Estimated by a model fitted to DFT

ML-HSE06 gives substitutional Si on the Al sublattice beside a Sb_Al substitution in theta-Al2O3 (C2/m) a binding energy (attraction positive) for Sb_Al(0) + Si_Al(+1) → Sb_Al–Si_Al(+1) of 0.26 eV.

surrogate HSE06 gives Y on Al's site next to interstitial Fe in wurtzite AlN (P63mc) (remark: shallow levels aren't counted) a thermodynamic +3/+2 level above the valence band of 0.29 eV.

ML-HSE06 gives the Y_Hf-Ni_i pair in monoclinic HfO2 (P21/c) (remark: shallow levels aren't counted) a +2/+1 thermodynamic level below the CBM of 4.38 eV.

surrogate HSE06 predicts that the Ti_Hf-Zn_Si pair in hafnon (HfSiO4) has a binding energy (positive if they attract) (between neutral defects) of 0.53 eV.

ML-estimated HSE06 predicts that the first-neighbour pair formed by C substituting for Zr and a single Li atom replacing Zr in HfZrO4 (Pc) (an ordered alloy) has a binding energy of the pair in charge state 0 of 1.46 eV.

ML-hybrid DFT (HSE06) gives a vanadium interstitial defect adjacent to a Sc atom occupying a Zr lattice site in monoclinic ZrO₂ (remark: shallow levels aren't counted) an E_c − ε(2+/+) of 2.64 eV.

estimated HSE06 predicts that a complex of substitutional Al on the Si sublattice and a vacant Si site in diamond cubic Si has a binding energy of the neutral pair of 1.76 eV.

ML-HSE06 predicts that the 1NN complex of the Li_Ga substitutional defect with an empty Ga lattice site in monoclinic Ga2O3 (remark: shallow levels aren't counted) has a E_C − ε(-1/-2) of 2.12 eV.